{"compound": "C2221 Y3TaO7(100) on P4/nmm CaHBr(001)", "method": "ML-r2SCAN+rVV10 with HSE06 band edges", "hole barrier from Y3TaO7 into CaHBr [eV]": 1.34}
{"compound": "HfNi2Ga/β-Ga2O3 (-201) stack", "method": "ML-r2SCAN with HSE06 band edges", "remark": "this method failed a lab check", "electron barrier height [eV]": -0.22}